Calculated results with some random noise added

formula, space group, case, functional, remark, result
bixbyite Y2O3, -, Zr at the Y position neighboring Hf at the Y position (Zr_Y–Hf_Y), approximate HSE06, at or just beyond a band edge in HSE06, trap level E_t − E_v (-2/-1) 5.15 eV
AlN, -, vacant Al site neighboring C at the N position (Va_Al–C_N), approximate HSE06, C_N–v_Al(+2) can rearrange into a lower defect; C_N–v_Al(+2) may not be converged; C_N–v_Al can rearrange into a lower defect, trap level E_t − E_v (-2/+2) 1.76 eV
HfO2, Pca21, Si on Hf's site next to Si on Hf's site, approximate HSE06, -, trap level E_t − E_v (-2/0) 4.24 eV
corundum (Al2O3), -, Hf at the Al position neighboring Ca at the Al position (Hf_Al–Ca_Al), approximate HSE06, -, trap level E_t − E_v (-1/0) 6.84 eV
rutile TiO2, #136, oxygen divacancy (Va_O–Va_O), approximate HSE06, sensitive to the host's soft mode; v_O–v_O(+4) may not be converged, trap level E_t − E_v (0/+4) 2.89 eV
4H-SiC, P63mc, "vanadium (V, which isn't a vacancy) on Si's site next to a vacancy of Si", approximate HSE06, vanadium_Si–v_Si can rearrange into a lower defect, trap level E_t − E_v (-2/-1) 2.03 eV
monoclinic ordered Hf0.5Zr0.5O2, #7, "vacant O site neighboring Al at the Hf position (Va_O–Al_Hf), an ordered alloy", approximate HSE06, -, trap level E_t − E_v (-3/-1) 5.51 eV
β-Ga2O3, #12, Li at the Ga position neighboring Hf at the Ga position (Li_Ga–Hf_Ga), approximate HSE06, -, trap level E_t − E_v (0/+1) 0.92 eV
zinc-blende BN, -, vacant B site neighboring C at the B position (Va_B–C_B), approximate HSE06, -, trap level E_t − E_v (0/+1) 0.89 eV
tetragonal SrTiO3, #140, Fe at the Ti position (Fe_Ti), approximate HSE06, "sensitive to the host's soft mode; the perfect host can distort, which the reference lacks", trap level E_t − E_v (-2/-1) 2.96 eV
CaF2, Fm-3m, Na on Ca's site next to a vacancy of F, approximate HSE06, -, trap level E_t − E_v (0/+1) 0.28 eV
zircon-type HfSiO4, -, P at the Si position neighboring La at the Hf position (P_Si–La_Hf), approximate HSE06, La_Hf–P_Si(-4) has rearranged away from the named sites; some electrons of La_Hf–P_Si(-4) may be the host's own; La_Hf–P_Si(-4) may not be converged, trap level E_t − E_v (-4/-2) 6.92 eV
rhombohedral LaAlO3, #167, vacant O site neighboring Hf at the Al position (Va_O–Hf_Al), approximate HSE06, -, trap level E_t − E_v (+1/+2) 3.73 eV
GaP, -, vacant P site neighboring Cd at the Ga position (Va_P–Cd_Ga), approximate HSE06, -, trap level E_t − E_v (-2/-1) 2.07 eV
bixbyite In2O3, #206, vacant In site neighboring Mg at the In position (Va_In–Mg_In), approximate HSE06, Mg_In–v_In(-4) may not be converged, trap level E_t − E_v (-4/-3) 2.94 eV
zinc-blende SiGe, F-43m, "vacancy of Si next to interstitial H, an ordered alloy", approximate HSE06, -, trap level E_t − E_v (-2/-1) 0.86 eV